Estimates, from a fitted model

Columns: ML-estimated enthalpy of formation [eV per atom]; ML-estimated average volume per atom [Å³]; ML-estimated bulk modulus [GPa]; ML-estimated Young modulus [GPa]
SbPd2: -0.50, 16.92, 132, 68
FeMo₂O₅: -1.9, 11.28, 144, 150
TlCo: 0.23, 17.61, 84, 90
RbSm₃As₆F₂₈: -2.9, 15.69, 24.2, 32
MgSi2Cu: -0.12, 16.02, 88, 130
YCl2: -2.3, 25.8, 28.0, 39
SrH6SO7: -1.6, 10.11, 37.5, 37
Dy2O7Ru2: -2.5, 11.89, 199, 220
Rb₂Co₂PdCl₈: -1.4, 26.1, 16.8, 20
LiSb: -0.44, 22.5, 28.8, 37
Al9Cu2: -0.12, 15.87, 91, 120
LiAlF4: -3.7, 10.34, 77, 120
CoN₀.₀₄₄₅O₀.₈₄₅₅: -1.1, 10.06, 173, 160
Na₃InH₆: -0.12, 13.18, 20.0, 34
Li₉Ga₃Fe₂F₂₄: -3.0, 10.39, 65, 90
Li₂TiSe₃: -1.3, 19.17, 40.3, 58
CaMg(SiSe3)2 (C2/c): -1.1, 24.7, 41.2, 51
PrGd: -0.08, 33.6, 33.0, 46
Si₄S: -0.25, 20.3, 48.4, 90
CeGa₈B₄: -0.26, 14.53, 111, 150
tetragonal ErBrO (P4/nmm): -3.3, 19.92, 45.7, 68
Zr₇N₈: -1.9, 12.00, 213, 370
Br3O8: 0.04, 15.93, 15.7, 27
PdFe5: -0.01, 12.72, 157, 190
rhodium monoboride: -0.43, 9.87, 264, 290
cesium ditungstate: -2.3, 17.43, 39.6, 56
Sn₂B₂Te₅: -0.10, 27.1, 28.8, 36
BiS0.14Se0.86I: -0.36, 31.7, 23.3, 29
Zn2As3F19: -2.3, 13.30, 20.9, 33
Hg₂C₆: 0.50, 15.74, 44.0, 64
K₂CrTeBr₄Cl₃: -1.3, 30.1, 15.8, 19
Y₂Ce₂O₇: -3.9, 13.88, 168, 200